ML estimates (not calculations):

[ML-r2SCAN+U and HSE06] Cs2KLiMo6O20 (space group Fd-3): static permittivity = 9
[an ML model of a learned potential] amorphous Si82Al10Sc8 oxide: density = 2.3 g/cm³
[ML-r2SCAN with hybrid band edges] a-HfO1.45N0.36/4H-SiC interface (remark: a learned potential made the glass; this method failed a lab check): electron barrier = 0.4 eV
[ML-r2SCAN+rVV10 with HSE06 band edges] orthorhombic Sr2SnS4 (010)/orthorhombic KNbO3 (100) interface: valence offset (film less substrate) = 1.5 eV
[ML-r2SCAN+U on a learned potential's paths] Ca4VO5 (space group I4/m), vanadium diffusion via vacancies, ion charge: 3, path: the easiest: migration barrier = 2.6 eV
[ML-hybrid DFT (HSE06)] CoAsP (0 0 1) surface (space group P2_1), from the bulk band edges: ionization energy = 5.4 eV
[ML-r2SCAN+rVV10 with HSE06 band edges] monolayer BiOCl on Cu3Au(111) (remark: this method failed a lab check): electron barrier = -0.2 eV
[ML-DFT (r2SCAN)] RbLaS2 (space group P6_3/mmc) (remark: without LO-TO splitting): top optical phonon = 264 cm-1